Estimated by a model fitted to DFT

ScAl<sub>3</sub>(100) on a TiAl(110) substrate; surrogate r2SCAN+rVV10; work of separation 3.94 J/m²
LaTe(100) on a BaSe(100) substrate; surrogate r2SCAN+rVV10 (remark: this method failed a lab check: work of separation); work of separation 1.01 J/m²